# ML estimates for known or invented materials

We ran ML-r²SCAN+rVV10 on CuAsBiS (P3m1) and found that its incompressibility is 63 GPa.